Compound  Functional  Remark  ρ [g/cm3]
amorphous Sr-doped SiO2 (4 cation % Sr)  ML-r2SCAN+rVV10  a learned potential made the glass  2.32
amorphous iron-silicon-boron (80 at.% Fe, 5 at.% Si and 15 at.% B)  ML-r2SCAN  a learned potential made the glass  7.26
amorphous Zr71Al29 oxide  ML-r2SCAN+rVV10  a learned potential made the glass  4.97
amorphous (Ge0.73Si0.27)O2  ML-r2SCAN+rVV10  a learned potential made the glass  3.25
amorphous Al29Sn24Ti24W23 oxide  ML-r2SCAN+rVV10  a learned potential made the glass  5.16
amorphous Si28.6Y10.1B1.6O29.9N29.9  ML-r2SCAN+rVV10  a learned potential made the glass  3.46
amorphous zirconium-hafnium-selenium (33 at.% Zr, 23 at.% Hf and 44 at.% Se)  ML-r2SCAN+rVV10  a learned potential made the glass  7.99
amorphous Hf65Si28Al7 oxide  ML-r2SCAN+rVV10  a learned potential made the glass  6.99
amorphous iron-gallium-silicon-boron (55 at.% Fe, 20 at.% Ga, 4 at.% Si and 21 at.% B)  ML-r2SCAN  a learned potential made the glass  7.15
amorphous bismuth-arsenic-antimony-selenium (30 at.% Bi, 13 at.% As, 16 at.% Sb and 41 at.% Se)  ML-r2SCAN+rVV10  a learned potential made the glass  6.19
amorphous Co63B37  ML-r2SCAN  a learned potential made the glass  7.85
amorphous (Ti0.79Si0.21)O2  ML-r2SCAN+rVV10  a learned potential made the glass  3.49
amorphous Sc62Ba38 oxynitride with 19% N  ML-r2SCAN+rVV10  a learned potential made the glass  4.59
amorphous As26Ag68S6  ML-r2SCAN+rVV10  a learned potential made the glass  8.14
amorphous nickel-magnesium-cobalt (42 at.% Ni, 39 at.% Mg and 19 at.% Co)  ML-r2SCAN  a learned potential made the glass  5.40
amorphous (Si0.56Ti0.44)O2  ML-r2SCAN+rVV10  a learned potential made the glass  2.76
amorphous Hf19.9Y8.3Al7.1La6.2O31N27.5  ML-r2SCAN+rVV10  a learned potential made the glass  7.36
amorphous Al-Ca-Ba-O (cation ratio Al:Ca:Ba = 49:33:18)  ML-r2SCAN+rVV10  a learned potential made the glass  3.55
amorphous Mg88Ti12 oxide  ML-r2SCAN+rVV10  a learned potential made the glass  3.08
amorphous Si18.6Hf13.9Al9.7O13.9N43.9  ML-r2SCAN+rVV10  a learned potential made the glass  5.72
amorphous B-Si-K-O (cation ratio B:Si:K = 54:24:22)  ML-r2SCAN+rVV10  a learned potential made the glass  2.10
amorphous barium-germanium (48 at.% Ba and 52 at.% Ge)  ML-r2SCAN+rVV10  a learned potential made the glass  5.04
amorphous Al64Co36 oxide  ML-r2SCAN+rVV10  a learned potential made the glass  3.93
amorphous antimony-tellurium-selenium (12 at.% Sb, 79 at.% Te and 9 at.% Se)  ML-r2SCAN+rVV10  a learned potential made the glass  5.73
amorphous Ni65Bi35 oxide  ML-r2SCAN+rVV10  a learned potential made the glass  7.47
amorphous Si77Al17Ge6 oxide  ML-r2SCAN+rVV10  a learned potential made the glass  2.38
amorphous cobalt-tantalum-silicon (63 at.% Co, 32 at.% Ta and 5 at.% Si)  ML-r2SCAN  a learned potential made the glass  12.38
amorphous Zn48Sb42Si10 oxide  ML-r2SCAN+rVV10  a learned potential made the glass  5.53
amorphous Si-P-La-O (cation ratio Si:P:La = 67:18:15)  ML-r2SCAN+rVV10  a learned potential made the glass  2.93
amorphous Al87B13 oxynitride with 73% N  ML-r2SCAN+rVV10  a learned potential made the glass  3.01
amorphous Sb37In18Te45  ML-r2SCAN+rVV10  a learned potential made the glass  6.00
amorphous iron-lanthanum-zirconium (44 at.% Fe, 42 at.% La and 14 at.% Zr)  ML-r2SCAN  a learned potential made the glass  6.62